Within ML-r2SCAN+rVV10 with HSE06 band edges, a nitrogen dopant on a selenium site in LaSe2 in P2_1/c (under the most favorable growth conditions for the defect) (remark: further charges may be stable) is found to have a defect formation enthalpy with the Fermi energy at midgap of 3.3 eV.

Within ML-DFT (PBEsol), NiBa2(1 1 0) surface in I4_1/amd is found to have a surface energy σ of 0.3 J m⁻².

Within ML-r2SCAN meta-GGA, LiTc2VRh4Bi3F in P-42m is found to have a ΔE_f of -0.4 eV/atom.

An arsenic-site vacancy in KCsAs in R-3m was studied in ML-DD-RSH-CAM (remark: further charges may be stable), where its (+1/0) donor level above the valence band equals 1.2 eV.

Bi2AlBa4CsO11 in Cm was studied in ML-r2SCAN meta-GGA, where its ΔE_f equals -2.2 eV/atom.

Within ML-r2SCAN meta-GGA, the (211) surface of Be4SiN4 in P-43m is found to have an IP of 5.4 eV.

Within ML-r2SCAN+rVV10, P63/mmc Ti3SiC2(10-12) on Fd-3m La2Sn2O7(100) (remark: this method failed a lab check) is found to have a W_sep of 3.2 J m⁻².

Within ML-r2SCAN meta-GGA, GaPd5As in P4/mbm is found to have a plasma frequency ω_p of 3.0 eV.